# ML estimates for known or invented materials (not simulated directly)

Task: estimate the ML-r2SCAN+rVV10 result for the (100) surface of K2Li3Bi5S10 [P1].
Answer: surface energy γ 0.41 J m-2

Task: estimate the ML-HSE06 result for O vacancy in TaON [P21/c] (remark: further charges may be stable).
Answer: (+1/0) defect level above the top of the valence band 2.61 eV

Q: What does ML-r2SCAN+rVV10 give for a-Sn<sub>10</sub>Se<sub>58</sub>Te<sub>32</sub> (remark: a learned potential made the glass)?
A: The formation energy E<sub>f</sub> is 0.00 eV per atom.

Q: What does ML-r2SCAN+rVV10 with HSE06 band edges give for a film of Cs<sub>2</sub>PtC<sub>2</sub>(10-10) on CaF<sub>2</sub>(110)?
A: The valence band offset ΔE<sub>v</sub> (positive if lower in the substrate) is 5.86 eV.

Q: What does ML-r2SCAN give for Au<sub>2</sub>MgO<sub>4</sub> [#227]?
A: The E<sub>f</sub> is -0.83 eV per atom.

Task: estimate the ML-r2SCAN result for La4Sb2Br3 [P-3m1].
Answer: electron-phonon resistivity at 300 K 98 micro-ohm cm

Q: What does ML-r2SCAN+rVV10 give for K<sub>5</sub>LiO<sub>2</sub>Cl<sub>2</sub> [#44]?
A: The effective mass of a hole (m*<sub>h</sub>) is 3.17 m_e.

Q: What does ML-r2SCAN+U and HSE06 give for Ti<sub>2</sub>V<sub>4</sub>InTeO<sub>12</sub> [#1]?
A: The optical dielectric constant is 5.87.